Estimates for ideal, clean interfaces

Zr₂InN (0001) [P6₃/mmc]/Ba₃SnO (100) [Pm-3m] interface; surrogate r²SCAN+rVV10; work of separation 1.74 J/m²
Mo₃Si (100) [Pm-3n]/PrCd (100) [Pm-3m] interface; surrogate r²SCAN+rVV10; work of separation 3.23 J/m²
Pm-3m TmAu(110) on P3221 SiO2(01-11); surrogate r²SCAN+rVV10 (remark: this method failed a lab check: work of separation); work of separation 2.32 J/m²
Tb (10-11) [P6₃/mmc]/Zr (10-10) [P6₃/mmc] interface; surrogate r²SCAN+rVV10; work of separation 2.59 J/m²
P63/mmc Be(0001) on P-3m1 Nd2O3(0001); surrogate r²SCAN+rVV10 (remark: this method failed a lab check: work of separation); work of separation 1.41 J/m²
Cmcm CrB(021) on Pm-3m MgPd(100); surrogate r²SCAN+rVV10; work of separation 4.31 J/m²
BaSnO₃ (110) [Pm-3m]/YSF (10-10) [P6₃/mmc] interface; surrogate r²SCAN+rVV10; work of separation 1.38 J/m²
ZrB₂ (0001) [P6/mmm]/CaTiO₃ (001) [Pnma] interface; surrogate r²SCAN+rVV10 (remark: this method failed a lab check: work of separation); work of separation 2.65 J/m²
YCu₅ (0001) [P6/mmm]/Sn (110) [I4₁/amd] interface; surrogate r²SCAN+rVV10; work of separation 2.33 J/m²
SnO₂ (110) [P4₂/mnm]/Ba₅Sb₄ (100) [Cmce] interface; surrogate r²SCAN+rVV10; work of separation 1.83 J/m²
Fm-3m YSe(100) on P-4m2 AlInP2(001) [zincblende (100)]; surrogate r²SCAN+rVV10 (remark: this method failed a lab check: work of separation); work of separation 1.12 J/m²
Fm-3m Cu(111) on P63/mmc Be(0001); surrogate r²SCAN+rVV10; work of separation 3.47 J/m²
Fm-3m NbC(100) on Fm-3m Co(110); surrogate r²SCAN+rVV10; work of separation 3.04 J/m²
NdZn (100) [Pm-3m]/Cs (110) [Im-3m] interface; surrogate r²SCAN+rVV10; work of separation 0.63 J/m²
Fm-3m Ac(111) on Pm-3m Sr3SnO(110); surrogate r²SCAN+rVV10; work of separation 0.82 J/m²
IrGe (011) [Pnma]/Ag₂F (10-10) [P-3m1] interface; surrogate r²SCAN+rVV10; work of separation 2.09 J/m²
Ta(110) on YAlO3(001) (orthorhombic perovskite structure); surrogate r²SCAN+rVV10 (remark: this method failed a lab check: a work of adhesion's change between two substrates); work of separation 2.12 J/m²
ThRh₃ (111) [Pm-3m]/Xe (111) [Fm-3m] interface; surrogate r²SCAN+rVV10 (remark: this method failed a lab check: work of separation); work of separation 0.3 J/m²
interface between Fe (110) and CoO-terminated PtCoO₂ (01−11) (delafossite structure); surrogate r²SCAN+rVV10 (remark: this method has passed no lab check, and failed one on pairs that react); work of separation 3.23 J/m²
Sr(001) on LaB6(111) (calcium hexaboride structure); surrogate r²SCAN+rVV10 (remark: this method has passed no lab check, and failed one on pairs that react); work of separation 1.28 J/m²
Ta₂N (10-10) [P-31m]/AlP (110) [F-43m] interface; surrogate r²SCAN+rVV10 (remark: this method failed a lab check: work of separation); work of separation 2.39 J/m²
ScNi₂ (111) [Fd-3m]/TiIr₃ (111) [Pm-3m] interface; surrogate r²SCAN+rVV10; work of separation 4.89 J/m²
NiO (100) [Fm-3m]/MgGeO₃ (110) [C2/c] interface; surrogate r²SCAN+rVV10; work of separation 1.01 J/m²
AuSn (10-10) [P6₃/mmc]/TaAs (001) [I4₁md] interface; surrogate r²SCAN+rVV10; work of separation 2.76 J/m²